Estimates for ideal, clean interfaces

Pnma Sb2S3 (100) covered by Cmce Ga (001) by ML-estimated r2SCAN+rVV10 (remark: this method failed a lab check: work of separation) => work of separation 0.43 J/m²
Fd-3m Bi2Ir2O7(111) on Fm-3m Rh(111) by ML-estimated r2SCAN+rVV10 => work of separation 2.78 J/m²
P63/mmc WB2 (0001) covered by Im-3m Na (100) by ML-estimated r2SCAN+rVV10 => work of separation 1.51 J/m²
P4/mmm MnIr (110) covered by Cmcm TiSi2 (021) by ML-estimated r2SCAN+rVV10 => work of separation 4.16 J/m²
R-3m Bi4Se3(0001) on Pm-3m VIr3(100) by ML-estimated r2SCAN+rVV10 => work of separation 2.63 J/m²
I41/amd TiO2 (112) covered by P4/mmm CuAu (101) by ML-estimated r2SCAN+rVV10 (remark: this method failed a lab check: work of separation) => work of separation 0.61 J/m²
Pm-3m MgAu(100) on I4/m Ti5Te4(110) by ML-estimated r2SCAN+rVV10 => work of separation 1.05 J/m²
P-3m1 PtTe2 (0001) covered by Pmmn Cu3Al (021) by ML-estimated r2SCAN+rVV10 => work of separation 1.11 J/m²
P21/c LaVO4 (010) covered by I-42d AgGaSe2 (110) by ML-estimated r2SCAN+rVV10 => work of separation 0.71 J/m²
P63mc PbI2 (0001) [4H polytype] covered by Fd-3m Si (100) by ML-estimated r2SCAN+rVV10 => work of separation 0.26 J/m²
P4/nmm LaOCl (001) covered by Cmcm YGe3 (001) by ML-estimated r2SCAN+rVV10 (remark: this method failed a lab check: work of separation) => work of separation 0.39 J/m²
F-43m CdSe (110) covered by Pm-3m VRh3 (110) by ML-estimated r2SCAN+rVV10 (remark: this method failed a lab check: work of separation) => work of separation 2.03 J/m²
Fm-3m LaS(100) on P6/mmm VB2(10-12) by ML-estimated r2SCAN+rVV10 => work of separation 2.25 J/m²
Pnma NdScO3 (100) covered by R-3c Ti2O3 (01-12) by ML-estimated r2SCAN+rVV10 (remark: this method failed a lab check: work of separation) => work of separation 1.92 J/m²
F-43m CdSe (111)A covered by P3112 V6C5 (0001) by ML-estimated r2SCAN+rVV10 (remark: this method failed a lab check: work of separation) => work of separation 1.79 J/m²
Fm-3m K2O (111) covered by P-3m1 SnSe2 (0001) by ML-estimated r2SCAN+rVV10 => work of separation 0.45 J/m²